Approximate values from a learned model

Within ML-DFT-r2SCAN, the (001) surface of K3PrV2O8 (P21/m) (from the bulk band edges) (remark: 4f levels left out) is found to have an electron affinity of 2.89 eV.
Within ML-DFT-r2SCAN, CuPtPdZn intermetallic (#47) is found to have a Debye temperature of 297 K.
the strontium zirconium oxide Sr$_{4}$Zr$_{3}$O$_{10}$ (#139) was studied in ML-DFT-r2SCAN, where its electron mass (along c) equals 2.21 m_e.
Within ML-DFT-r2SCAN, Hf$_{2}$Ga$_{12}$Ni$_{6}$Po$_{4}$Pt$_{3}$Rh$_{3}$ (#166) is found to have an interband ε2 (1.5 eV) of 22.1.